Machine-learning estimates for real and hypothetical materials:

We ran ML-r2SCAN on Eu2Ta5Sn3O20 in F-43m and found that its transport spin polarization Pt is 66 %. We ran ML-r2SCAN on RhCu8 in I4/mmm and found that its transport spin polarization Pt is 20 %. When CaMn3NbCo5Si in Pnma is calculated with ML-r2SCAN, the transport spin polarization Pt is 49 %. When Cu4TeS3 in P3m1 is calculated with ML-r2SCAN, the transport spin polarization Pt is 8 %. When Ti4CrSc5 in P4/mmm is calculated with ML-r2SCAN, the transport spin polarization Pt is 4 %. We ran ML-r2SCAN on NbFePdPt in C2/m and found that its transport spin polarization Pt is -16 %. We ran ML-r2SCAN on Ba3Ta12NiPdO8 in R3m and found that its transport spin polarization Pt is -1 %. We ran ML-r2SCAN on Co7Ni in P-6m2 and found that its transport spin polarization Pt is 64 %. When Ti4CrMg3 in P4/mmm is calculated with ML-r2SCAN, the transport spin polarization Pt is 4 %. When La3YMn3Bi8 in P-4m2 is calculated with ML-r²SCAN+rVV10, the transport spin polarization Pt is 1 %. We ran ML-r2SCAN on V3Ta4Ge in Pmmm and found that its transport spin polarization Pt is 0 %. We ran ML-r²SCAN+rVV10 on VGa2Al in I4/mmm and found that its transport spin polarization Pt is -12 %.